Values estimated by a neural network:

intermetallic ScRuSn₄ [I4/mcm, no. 140] by ML-r2SCAN → permittivity at 633 nm (ε2) 23.5
Pb₃AsSe₄I [P2₁, no. 4], T/K = 300 by ML-r2SCAN+rVV10 → median free path (heat carriers) 8.4 nm